* Ca6TaAl3CuPd8 in P1: ML-r2SCAN meta-GGA ħω_p 2.66 eV
* Mn2NbF6 in P42/mnm, no. 136: ML-r²SCAN+U effective mass of electrons 1.81 m_e
* InPaO4 in I41/amd, no. 141: ML-HSE06 hybrid DFT predicted Eg 4.05 eV
* cubic BaS(100)/cubic RbF(100) junction: ML-r²SCAN+rVV10 (remark: this method failed a lab check) separation work 0.40 J/m^2
* NaSrAuSi2O7 in P21/c, no. 14, N substitutional on O, under the most favorable growth conditions for the defect: ML-r²SCAN with HSE06 band edges (remark: further charges may be stable) E_form (EF at midgap) 4.27 eV
* CaBi2S4 in R-3m, no. 166: ML-r²SCAN and r²SCAN+rVV10 total (electronic + ionic) dielectric constant 33.7
* Th2Ir3Ta in R-3m, no. 166: ML-r2SCAN meta-GGA K0 194 GPa
* Sr0.5Pb0.5SnO3/SrZrO3 heterostructure grown on LaAl0.5Ga0.5O3(001): an ML model of a dielectric-dependent hybrid + SOC (remark: this method failed a lab check) VBO (first layer relative to the second layer) 1.05 eV
* ScMoCr4 in F-43m, (100) surface: ML-GGA-PBEsol work function 3.87 eV
* melt-quenched amorphous Ge12Se44Te44: ML-r²SCAN with HSE06's shift (remark: a learned potential made the glass; this method failed a lab check) predicted optical band gap (Tauc) 0.90 eV
* Ti3Ag2ZnGa6 in P4/mmm, (001) surface: ML-r2SCAN meta-GGA work function 4.22 eV
* AgPb2AlO4 in I-42m, no. 121, Ag on the Pb site: ML-HSE06 hybrid DFT (remark: further charges may be stable) (0/-) charge transition level above the VBM 0.54 eV
* TaN(10-11) (P-62m)/monoclinic ScTaO4(110) junction: ML-r²SCAN+rVV10 (remark: this method failed a lab check) separation work 1.86 J/m^2
* RbMn2VF8 in P-1: ML-r²SCAN+U+rVV10 valence-band hole effective mass 12.9 m_e
* Cs3LiCo2Br8 in P-3m1, no. 164: ML-r²SCAN+U+rVV10 valence-band hole effective mass 6.9 m_e
* Sr4Cu6Ag3Pt2Au in Pmm2, no. 25: ML-r2SCAN meta-GGA ħω_p 4.20 eV
* bilayer SnAs2Se4: ML-r²SCAN+rVV10 (remark: this method failed a lab check) interfacial work of separation 0.329 J/m^2
* Pu2SbS2O4 in P3, no. 143: ML-r²SCAN+rVV10 ħω_p 0.60 eV
* ZnV2O6 in C2/m, O migration by the vacancy mechanism, charge: -2, path: the easiest: ML-r²SCAN on a learned potential's paths activation energy for migration 0.38 eV
* Li8As2Te in I41md, As vacancy, in the growth that favours it most: ML-r²SCAN with HSE06 band edges (remark: further charges may be stable) E_form (EF at midgap) 0.88 eV
* NdBiSb2O6 in Imm2, no. 44, (1 3 0) face: ML-r²SCAN+rVV10 (remark: 4f levels left out) ionization potential (IP) 5.18 eV
* BaSmAlO4 in P212121, no. 19, (0 1 1) face: ML-GGA-PBEsol (remark: 4f levels left out) ionization potential (IP) 4.54 eV
* F-43m CuBr(110) on Pm-3m BaSnO3(100): ML-r²SCAN+rVV10 with HSE06 band edges VBO (film relative to the substrate) 1.75 eV
* melt-quenched amorphous Zn0.41In0.38Ga0.21O1.3: ML-r²SCAN+rVV10 (remark: a learned potential made the glass) ρ 6.07 g/cc
* amorphous Si52Mg34La14 oxynitride with 8% N: ML-r2SCAN meta-GGA (remark: a learned potential made the glass) predicted band gap Eg including band-tail states 3.76 eV
* Tm2Sb5 in Cmcm, no. 63: ML-r²SCAN+D4 K0 63 GPa
* Ca16Si2Sn6AsN3 in P-6m2, no. 187, (20-21) face: ML-r²SCAN+rVV10 surface formation energy 0.97 J/m^2
* Ba4HfO6 in R-3c, no. 167, (11-20) face: ML-r2SCAN meta-GGA ionization potential (IP) 3.59 eV
* NbOsTi2 in Fm-3m, no. 225, (1 1 1) face: ML-r2SCAN meta-GGA work function 3.53 eV
* cubic Si(100)/tetragonal CuInSe2(110) junction: ML-r²SCAN+rVV10 (remark: this method failed a lab check) separation work 1.41 J/m^2
* Ru(0001) on Ta2O5(111): ML-r²SCAN+rVV10 with HSE06 band edges Ec − EF at the interface 1.25 eV
* BaB2O4 in R-3, no. 148, neutral Ba vacancy, Ba-rich conditions: ML-r2SCAN meta-GGA energy of formation 11.17 eV